# Properties predicted by machine learning for possibly hypothetical materials

With ML-r²SCAN with HSE06 band edges, we obtain for Cs vacancy in CsSmO2 (P63/mmc) (in the growth that favours it most) (remark: further charges may be stable) a formation energy with Fermi level in mid gap of -0.06 eV.
With ML-r²SCAN with HSE06 band edges, we obtain for O on Te's site in CdTe (P63mc) (in the growth that favours it most) (remark: further charges may be stable) a formation energy with Fermi level in mid gap of 1.30 eV.
Calculations on vanadium substituting for Zn in ordered ZnSe0.75S0.25 (No. 215) (optimal growth conditions for forming the defect) with ML-r²SCAN with HSE06 band edges (remark: further charges may be stable) yield a formation energy with Fermi level in mid gap of 1.13 eV.
Calculations on the point defect V_Cl in Sc3Y3KCsI10Cl10 (No. 2) (optimal growth conditions for forming the defect) with ML-r²SCAN with HSE06 band edges (remark: further charges may be stable) yield a formation energy with Fermi level in mid gap of 0.59 eV.
Calculations on the point defect V_Bi in GaRhBi2O6 (No. 14) (optimal growth conditions for forming the defect) with ML-r²SCAN with HSE06 band edges (remark: further charges may be stable) yield a formation energy with Fermi level in mid gap of 0.37 eV.
With ML-r²SCAN with HSE06 band edges, we obtain for the point defect V_Hf in Hf2Ga2O7 (No. 12) (optimal growth conditions for forming the defect) (remark: further charges may be stable) a formation energy with Fermi level in mid gap of 5.16 eV.
With ML-r²SCAN with HSE06 band edges, we obtain for the point defect V_Br in BiAgSBr2 (No. 63) (optimal growth conditions for forming the defect) (remark: further charges may be stable) a formation energy with Fermi level in mid gap of 0.68 eV.
With ML-r²SCAN with HSE06 band edges, we obtain for the point defect V_Mg in MgSrAsF (No. 129) (optimal growth conditions for forming the defect) (remark: further charges may be stable) a formation energy with Fermi level in mid gap of 1.09 eV.
With an ML model of the study of a defect (r²SCAN, against HSE06's band edges), we obtain for the point defect S_Be in ZnBeSi2As4 (No. 82) (remark: further charges may be stable) a defect's formation energy in mid-gap, under the growth that favours it of 2.82 eV.
Calculations on the point defect W_Nb in NbInO4 (No. 13) with an ML model of the study of a defect (r²SCAN, against HSE06's band edges, with one trapped carrier's self-interaction removed) (remark: further charges may be stable) yield a defect's formation energy in mid-gap, under the growth that favours it of -1.52 eV.
With ML-r²SCAN+rVV10 with HSE06 band edges, we obtain for the point defect Ru_Sc in ScP (No. 216) (optimal growth conditions for forming the defect) (remark: further charges may be stable) a formation energy with Fermi level in mid gap of 2.40 eV.
Calculations on interstitial Ti in Tl4TiO4 (C2/m) (in the growth that favours it most) with ML-r²SCAN with HSE06 band edges (remark: further charges may be stable) yield a formation energy with Fermi level in mid gap of 3.39 eV.
Calculations on S on O's site in WOS (P-3m1) (in the growth that favours it most) with ML-r²SCAN+rVV10 with HSE06 band edges (remark: further charges may be stable) yield a formation energy with Fermi level in mid gap of 0.69 eV.
Calculations on the point defect P_S in ordered Mg0.5Zn0.5S (No. 216) with an ML model of the study of a defect (r²SCAN, against HSE06's band edges, with one trapped carrier's self-interaction removed) (remark: further charges may be stable) yield a defect's formation energy in mid-gap, under the growth that favours it of 1.28 eV.
With an ML model of the study of a defect (r²SCAN+rVV10, against HSE06's band edges), we obtain for the point defect Be_B in BN (No. 194) (remark: further charges may be stable) a defect's formation energy in mid-gap, under the growth that favours it of 1.52 eV.
With an ML model of the study of a defect (r²SCAN+rVV10, against HSE06's band edges, with one trapped carrier's self-interaction removed), we obtain for N on Te's site in BaTeI (Immm) (remark: further charges may be stable) a defect's formation energy in mid-gap, under the growth that favours it of 4.17 eV.
With ML-r²SCAN with HSE06 band edges, we obtain for Cr vacancy in NaCrP2S6 (Fdd2) (in the growth that favours it most) (remark: further charges may be stable) a formation energy with Fermi level in mid gap of 1.88 eV.
Calculations on the point defect V_O in Re2CdO4 (No. 57) (optimal growth conditions for forming the defect) with ML-r²SCAN with HSE06 band edges (remark: further charges may be stable) yield a formation energy with Fermi level in mid gap of 1.61 eV.
With ML-r²SCAN with HSE06 band edges, we obtain for Cd on Ag's site in AgCuCdSiS4 (I-4) (in the growth that favours it most) (remark: further charges may be stable) a formation energy with Fermi level in mid gap of 0.44 eV.
With ML-r²SCAN with HSE06 band edges, we obtain for F on O's site in SnO2 (P-3m1) (in the growth that favours it most) (remark: further charges may be stable) a formation energy with Fermi level in mid gap of -0.86 eV.
With ML-r²SCAN with HSE06 band edges, we obtain for Al on Be's site in HgBeSe2 (I-42d) (in the growth that favours it most) (remark: further charges may be stable) a formation energy with Fermi level in mid gap of -0.10 eV.
With ML-r²SCAN+rVV10 with HSE06 band edges, we obtain for vanadium substituting for As in SbAsO3 (No. 14) (optimal growth conditions for forming the defect) (remark: further charges may be stable) a formation energy with Fermi level in mid gap of 2.41 eV.
Calculations on the point defect V_In in GaInSe3 (No. 36) (optimal growth conditions for forming the defect) with ML-r²SCAN+rVV10 with HSE06 band edges (remark: further charges may be stable) yield a formation energy with Fermi level in mid gap of 1.81 eV.
With ML-r²SCAN with HSE06 band edges, we obtain for the point defect N_As in MgBaAsF (No. 129) (optimal growth conditions for forming the defect) (remark: further charges may be stable) a formation energy with Fermi level in mid gap of 1.38 eV.